Machine-learning estimates, not calculations

- 3C-CSi, W hopping between interstitial positions, neutral: ML-predicted hybrid DFT (HSE06) migration barrier 2.23 eV
- zinc-blende GaP, Br hopping between interstitial positions, -1 charge state: surrogate DFT (r2SCAN) migration barrier 0.91 eV